Surrogate-model predictions

* corundum alumina, Feᵢ migration, q=+1: ML-estimated r2SCAN migration barrier 2.63 eV
* BeO (space group P63mc), S migration by the vacancy mechanism, wurtzite, on O's site, paired with a vacancy of O, charge +2: ML-predicted r2SCAN migration barrier 2.59 eV
* orthorhombic yttrium fluoride, Ptᵢ migration, q=+2: ML-r2SCAN migration barrier 1.99 eV
* zinc-blende cadmium telluride, diffusion of the Nb_{Cd}-V_{Cd} complex, q=+1: ML-estimated r2SCAN migration barrier 1.53 eV
* orthorhombic disilicon dinitride oxide, Hfᵢ migration, q=+4: ML-predicted HSE06 migration barrier 1.58 eV
* HfO2 (space group P21/c), P migration by the interstitial mechanism, monoclinic, charge +3: ML-estimated r2SCAN migration barrier 2.75 eV
* zinc-blende indium phosphide, Wᵢ migration, q=+4: ML-predicted r2SCAN migration barrier 1.75 eV
* tetragonal tin monoxide, Coᵢ migration, q=0: surrogate r2SCAN migration barrier 0.51 eV
* zinc-blende aluminum arsenide, Taᵢ migration, q=+2: estimated r2SCAN migration barrier 1.97 eV
* bixbyite scandium oxide, Cuᵢ migration, q=+1: surrogate r2SCAN migration barrier 0.8 eV
* zinc-blende boron nitride, Ptᵢ migration, q=0: ML-predicted r2SCAN migration barrier 1.55 eV
* garnet YAG, Wᵢ migration, q=+2: surrogate r2SCAN migration barrier 1.44 eV
* wurtzite zinc oxide, Niᵢ migration, q=0: surrogate r2SCAN migration barrier 0.72 eV
* β-gallium oxide, Siᵢ migration, q=+2: ML-HSE06 migration barrier 1.1 eV
* rutile germanium dioxide, Nᵢ migration, q=-3: estimated HSE06 migration barrier 1.77 eV
* bulk 2H-molybdenum disulfide, Biᵢ migration, q=-1: ML-estimated r2SCAN migration barrier 1.18 eV